# Properties predicted by machine learning for materials that may not exist

| Compound | Symmetry | Method | Coefficient of direct absorption for 589 nm light [per μm] |
|---|---|---|---|
| ZnGaAlS4 | I-4 | ML-r2SCAN shifted to the HSE06 gap | 0 |
| BiCu3NO8Se2 | Pmmn, orthorhombic | ML-r2SCAN+rVV10 shifted to the HSE06 gap | 0 |
| CaTi(PO4)2 | C2/c | ML-r2SCAN shifted to the HSE06 gap | 0 |
| LaBiV2S8 | I-4m2 | ML-r2SCAN shifted to the HSE06 gap | 1 |